Learned estimates of DFT results for possibly hypothetical materials.

1. YIr on InGaP2(110): ML-r2SCAN with HSE06 band edges (remark: this method failed a lab check) n-type Schottky barrier height 0.7 eV
2. Pd2As contact on SiGe(001): ML-r2SCAN with HSE06 band edges (remark: this method failed a lab check) n-type Schottky barrier height 0.8 eV
3. MgAu contact on AlP(001): ML-r2SCAN with HSE06 band edges (remark: this method failed a lab check) n-type Schottky barrier height 0.7 eV
4. CoAl on CdZnTe2(001): ML-r2SCAN with HSE06 band edges (remark: this method failed a lab check) n-type Schottky barrier height 0.7 eV
5. NbC contact on β-Ga2O3(001): ML-r2SCAN with HSE06 band edges (remark: this method failed a lab check) n-type Schottky barrier height 0.2 eV
6. Ti2N contact on SiGe(001): ML-r2SCAN with HSE06 band edges (remark: this method failed a lab check) n-type Schottky barrier height 0.6 eV
7. VPt on β-Ga2O3(100): ML-r2SCAN with HSE06 band edges (remark: this method failed a lab check) n-type Schottky barrier height 0.4 eV
8. GdB6 contact on ZnS(110): ML-r2SCAN with HSE06 band edges (remark: this method failed a lab check; 4f levels left out) n-type Schottky barrier height 1.0 eV
9. Zr3In on F-terminated diamond(001): ML-r2SCAN with HSE06 band edges (remark: this method failed a lab check) n-type Schottky barrier height 0.5 eV
10. ErSi on β-Ga2O3(001): ML-r2SCAN with HSE06 band edges (remark: this method failed a lab check; 4f levels left out) n-type Schottky barrier height -0.1 eV
11. Zr2Ga contact on AlN(10-10): ML-r2SCAN with HSE06 band edges (remark: this method failed a lab check) n-type Schottky barrier height 2.4 eV
12. YIr contact on InAs(001): ML-r2SCAN with HSE06 band edges (remark: this method failed a lab check) n-type Schottky barrier height -0.6 eV
13. Ga contact on ZnO(10-10): ML-r2SCAN with HSE06 band edges (remark: this method failed a lab check) n-type Schottky barrier height -0.2 eV
14. ScSi contact on O-terminated diamond(110): ML-r2SCAN with HSE06 band edges (remark: this method failed a lab check) n-type Schottky barrier height 2.8 eV
15. Zr3In on Si(001), with segregated Pt: ML-r2SCAN with HSE06 band edges (remark: this method failed a lab check) n-type Schottky barrier height 0.3 eV
16. NbH2 contact on 3C-SiC(110): ML-r2SCAN with HSE06 band edges (remark: this method failed a lab check) n-type Schottky barrier height 0.6 eV